Machine-learning estimates, not calculations

ML-r2SCAN+rVV10 predicts that a SrGd₂O₄(001) [Pnma]/Y₂Ti₂O₇(110) [Fd-3m] junction has a W_sep of 1.41 J/m^2.

ML-r2SCAN+rVV10 predicts that a KTbS₂(0001) [R-3m]/GaAs(111)B [F-43m] junction has a W_sep of 0.8 J/m^2.